compound; space group; functional; gap to the next-higher conduction band [eV]
Dy2PbSi2O6(SO4); Pnma; ML-DFT-r2SCAN; 0.01
Na4CaGe2S6; C2; ML-DFT-r2SCAN; 0.32
Ca6Au(CN2)2N3; P21212; ML-DFT-r2SCAN; 0.08
Ba3AsBr3; Pm-3m; ML-r²SCAN+rVV10; 0.00
Na3InBr6; P-31c; ML-r²SCAN+rVV10; 0.32
BaSrCaSi2O7; P-421m; ML-DFT-r2SCAN; 0.80
P23H14O2; Pnnm; ML-r²SCAN+rVV10; 0.00
ZrNH; C2; ML-r²SCAN+rVV10; 1.24
MgSb2H2F14; Pnma; ML-DFT-r2SCAN; 0.35
Na2KY3Se6; C2/m; ML-r²SCAN+rVV10; 0.35
K3Pr2InSe6; C2/m; ML-r²SCAN+rVV10; 1.23
CsRbS; P4/nmm; ML-r²SCAN+rVV10; 0.45